Approximate values from a learned model for known or invented materials (not first-principles results)

Formula  Symmetry  Case  Functional  Remark  Result
1L-PdS$_2$/Mg(0001)  -  -  ML-r2SCAN+rVV10 with HSE06 band edges  this method failed a lab check  electron barrier height 0.75 eV
Ba$_3$Sn$_3$Te$_2$PdS$_{12}$ (1$\bar{1}$0) surface  P$\bar{1}$  from the bulk band edges  ML-HSE06 hybrid DFT  -  ionization potential (IP) 5.81 eV
two-layer SbS$_2$  -  -  ML-r2SCAN+rVV10  this method failed a lab check  work of separation 0.318 J/m2
WO$_3$(010) with a W(110) overlayer  -  -  ML-r2SCAN+rVV10 with HSE06 band edges  -  electron barrier height -0.15 eV